# Estimates from a network trained on simulations for materials that may not exist (not first-principles results)

Calculations on the point defect F_S in P-phase copper(I) tetrathiomolybdate with ML-r2SCAN+rVV10 with HSE06 band edges (remark: further charges may be stable) yield a (0/+) CTL above the VBM of 0.91 eV.

With ML-r2SCAN+rVV10, we obtain for amorphous Ge22Te49Se15S14 (remark: a learned potential made the glass) a per-atom formation energy of -0.04 eV atom⁻¹.

With ML-HSE06, we obtain for the ScAlAsN(112) surface in #129 (from the bulk band edges) an ionization potential (IP) of 4.47 eV.

Calculations on the LaZnCd(303̄2) surface in #189 with ML-r²SCAN yield a work function φ of 3.23 eV.

With ML-r2SCAN+rVV10 with HSE06 band edges, we obtain for B2 LiTl(110)/trirutile-type Bi₂MgO₆(100) (remark: this method failed a lab check) an n-SBH of -1.01 eV.

With ML-r²SCAN, we obtain for Li₃Fe₃Sn₂GeO₁₂ in #6 a Tr(κL)/3 of the isotopically pure material at room temperature (BTE, r2SCAN functional) of 8.2 W/(m K).

Calculations on amorphous SiO2/HfO2 with an oxide layer of 75% V and 25% Dy with ML-r²SCAN (remark: a learned potential made the glass; this method failed a lab check; the HfO2 is largely crystalline) yield a ΔVt of -0.215 V.

Calculations on Cs₂AgSbBr₆ (caesium silver antimony bromide) in #225 with ML-r2SCAN+rVV10 yield a hole eff. mass of 0.35 mₑ.

Calculations on I4/m Ti5Te4(110) on Imma Zn2SnO4(001) [spinel (100)] with ML-r2SCAN+rVV10 (remark: this method failed a lab check) yield an interfacial work of separation of 1.48 J/m2.

Calculations on Cm ScAl3N4(010) [wurtzite (11-20)] on F-43m SiGe(110) with ML-r2SCAN+rVV10 with HSE06 band edges yield a valence band step from SiGe to ScAl₃N₄ of -2.89 eV.

Calculations on TaTiS₄ in #10 with ML-r2SCAN+rVV10 yield a plasma frequency ωp of 3.46 eV.

With ML-r²SCAN, we obtain for Sr₅Nb₂O₁₀ in #121 a modulus of rigidity (G) of 45.1 GPa.

With ML-r2SCAN+rVV10 with HSE06 band edges, we obtain for the ZnAl₂O₄(001)–Ag(001) interface an n-SBH of 2.33 eV.

Calculations on Sc4Ir2MnZn in R-3m with ML-r²SCAN yield an E_form of -0.72 eV atom⁻¹.

Calculations on ZrS2O8 in C2/c with ML-r²SCAN yield an electronic part of the relative permittivity at the r²SCAN level of 3.03.

With ML-r²SCAN, we obtain for the Na₂Li₂ZnTeO₆(010) surface in #8 an ionization potential (IP) of 5.13 eV.

Calculations on β-In₀.₅Al₁.₅O₃/β-Ga₀.₅Al₁.₅O₃, pseudomorphic on β-AlIn₀.₂₅Ga₀.₇₅O₃(2̄01) with an ML model of a dielectric-dependent hybrid+SOC (remark: this method failed a lab check) yield a valence band step from β-Al₁.₅Ga₀.₅O₃ to β-Al₁.₅In₀.₅O₃ of 0.36 eV.

With an ML model of a dielectric-dependent hybrid+SOC, we obtain for Ba₀.₅Pb₀.₅Hf₀.₂₅Sn₀.₇₅O₃/SrSn₀.₇₅Hf₀.₂₅O₃, pseudomorphic on BaSnO₃(001) (remark: this method failed a lab check) a conduction band step from Ba₀.₅Pb₀.₅Hf₀.₂₅Sn₀.₇₅O₃ to SrHf₀.₂₅Sn₀.₇₅O₃ of 0.26 eV.

With ML-r2SCAN+rVV10, we obtain for the C₅H₁₁NO₅(001) surface in #9 an ionization potential (IP) of 5.85 eV.

With ML-r²SCAN, we obtain for SrZn(SO4)2 in R-3 an effective mass of electrons of 0.52 mₑ.

With ML-r²SCAN, we obtain for the Gd(SH)S(111̄) surface in #11 an ionization potential (IP) of 5.94 eV.

Calculations on Ba2CaAg4Al3 in P-4m2 with ML-r²SCAN yield an E_form of -0.23 eV atom⁻¹.

With ML-r2SCAN with HSE06's shift, we obtain for Al₂₀Si₁₇.₇O₅₆.₁N₆.₂ glass (remark: a learned potential made the glass; this method failed a lab check) a predicted band gap energy by the Tauc method of 5.89 eV.

Calculations on W and Cu on each other's sites in ErCuW₂O₈ in #13 (charge: 0) with ML-r²SCAN yield an E_f (close antisite pair) of 4.23 eV.